Output of a DFT surrogate for known or invented materials.

Calculations on CuZn(110) on B-terminated aluminium diboride-structured VB2(0001) with ML-r2SCAN+rVV10 yield an interfacial separation of 1.9 Å.